Pm-3m LaPd3(110) on I4/mmm Sr3Ti2O7(001), fit 2
functional: ML-r²SCAN+rVV10
remark: this method failed a lab check
work of separation: 1.43 J/m²

cubic YIr2(110) on tetragonal IrO2(101)
functional: ML-r²SCAN+rVV10
remark: this method failed a lab check
work of separation: 3.67 J/m²

cubic CoSi(110) on monoclinic CuNbO3(110)
functional: ML-r²SCAN+rVV10
remark: this method failed a lab check
work of separation: 1.38 J/m²

Fm-3m Al(111) on P63/mmc Er(0001)
functional: ML-r²SCAN+rVV10
remark: this method failed a lab check
work of separation: 2.67 J/m²